yttrium gallium nitride (YGa₇N₈) (space group Cmmm, #65), Ca_Y
functional: an ML model of the study of a defect (r²SCAN, against HSE06's band edges, with one trapped carrier's self-interaction removed)
remark: further charges may be stable
E_f(defect) at EF = (EV + EC)/2 for the most favorable chemical potentials: 0.8 eV

C7H7BrO2 (space group P21), Br on H's site, in the growth that favours it most
functional: ML-r²SCAN+rVV10 with HSE06 band edges
remark: further charges may be stable
energy of defect formation with the Fermi level at the gap centre: 1.7 eV

ordered Ga₀.₈₇₅Al₀.₁₂₅As (space group F4̄3m, #216), Cu_Al, optimal growth conditions for forming the defect
functional: ML-r²SCAN with HSE06 band edges
remark: further charges may be stable
energy of defect formation with the Fermi level at the gap centre: 0.7 eV

ZnSiAsP (space group I2₁2₁2₁, #24), Hᵢ, optimal growth conditions for forming the defect
functional: ML-r²SCAN with HSE06 band edges
remark: further charges may be stable
energy of defect formation with the Fermi level at the gap centre: 1.7 eV

SrLaMnAlO₆ (space group P6₃/mmc, #194), Al_Sr, optimal growth conditions for forming the defect
functional: ML-r²SCAN with HSE06 band edges
remark: further charges may be stable
energy of defect formation with the Fermi level at the gap centre: 3.0 eV

AgMg2GaS4 (space group I-42m), Sr on Ag's site, in the growth that favours it most
functional: ML-r²SCAN with HSE06 band edges
remark: further charges may be stable
energy of defect formation with the Fermi level at the gap centre: 1.5 eV

sodium borofluoride (NaBF₄) (space group I4̄, #82), Hᵢ, optimal growth conditions for forming the defect
functional: ML-r²SCAN+rVV10 with HSE06 band edges
remark: further charges may be stable
energy of defect formation with the Fermi level at the gap centre: 1.7 eV

HgZrSi₂O₇ (space group C2, #5), Nd_Hg, optimal growth conditions for forming the defect
functional: ML-r²SCAN with HSE06 band edges
remark: further charges may be stable
energy of defect formation with the Fermi level at the gap centre: 0.1 eV

HgTe (space group P3221), As on Te's site, in the growth that favours it most
functional: ML-r²SCAN+rVV10 with HSE06 band edges
remark: further charges may be stable
energy of defect formation with the Fermi level at the gap centre: 0.3 eV

CsSm(CO₃)₂ (space group C2/c, #15), Pm_Sm, optimal growth conditions for forming the defect
functional: ML-r²SCAN with HSE06 band edges
remark: further charges may be stable
energy of defect formation with the Fermi level at the gap centre: 0.0 eV

Cd2Sb2IrAuO11 (space group Cc), gold-site terbium, defect formation energy minimized over growth conditions
functional: ML-r²SCAN with HSE06 band edges
remark: further charges may be stable
energy of defect formation with the Fermi level at the gap centre: 1.3 eV

ordered Sn₀.₉₃₇₅Si₀.₀₆₂₅S₂ (space group R3̄m, #166), Vac_Sn, optimal growth conditions for forming the defect
functional: ML-r²SCAN+rVV10 with HSE06 band edges
remark: further charges may be stable
energy of defect formation with the Fermi level at the gap centre: 2.2 eV

silver magnesium gallium selenide (AgMg₂GaSe₄) (space group I4̄2m, #121), Ga_Mg, optimal growth conditions for forming the defect
functional: ML-r²SCAN+rVV10 with HSE06 band edges
remark: further charges may be stable
energy of defect formation with the Fermi level at the gap centre: 0.2 eV

tungsten(IV) selenide (WSe₂) (space group P6₃/mmc, #194), Wᵢ, optimal growth conditions for forming the defect
functional: ML-r²SCAN+rVV10 with HSE06 band edges
remark: further charges may be stable
energy of defect formation with the Fermi level at the gap centre: 5.0 eV

thallium tantalum sulfide (TlTaS₃) (space group Pnma, #62), Vac_Ta, optimal growth conditions for forming the defect
functional: ML-r²SCAN+rVV10 with HSE06 band edges
remark: further charges may be stable
energy of defect formation with the Fermi level at the gap centre: 1.4 eV

Ba₄In₂Te₂Se₅ (space group P4/mbm, #127), Pd_Te, optimal growth conditions for forming the defect
functional: ML-r²SCAN+rVV10 with HSE06 band edges
remark: further charges may be stable
energy of defect formation with the Fermi level at the gap centre: 1.5 eV